# Properties predicted by machine learning for materials that may not exist

formula & symmetry & theory & elastic modulus c$_{66}$ [GPa] \\
\hline
SrMg2ZnSi & I4mm & ML-r2SCAN & 37.0 \\
orthorhombic Nb$_{2}$WMo$_{2}$ & Cmcm, no. 63 & ML-r2SCAN & 73.2 \\